Surrogate-model predictions

Compound & Method & Remark & Result \\
\hline
R-3 Y6WO12(01-12) on Fm-3m NaH(100) & ML-r²SCAN+rVV10 & - & separation work 0.99 J/m² \\
orthorhombic perovskite-structured LaScO$_{3}$(100)–Al(111) interface & ML-r²SCAN+rVV10 & this method failed a lab check: a work of adhesion's change between two substrates & ideal work of separation (W$_{sep}$) 1.27 J/m² \\